# Neural-network predictions

ML-r²SCAN+rVV10 with HSE06 band edges predicts that silicon nitride (10-10) [P31c] deposited on SrN6 (011) [Fddd] has a valence offset (film less substrate) of 0.68 eV.

ML-r²SCAN+rVV10 with HSE06 band edges predicts that MgRh2O4 (110) [Fd-3m] deposited on zirconia (110) [Pca21] has a valence offset (film less substrate) of 1.67 eV.

ML-r²SCAN+rVV10 with HSE06 band edges predicts that Cmce P(010) on P63mc ZnO(0001)A has a valence offset (film less substrate) of 2.31 eV.

ML-r²SCAN+rVV10 with HSE06 band edges gives Fd-3m Ge(110) on P-4m2 AlInP2(001) [zincblende (100)], fit 3 a valence offset (film less substrate) of 1.16 eV.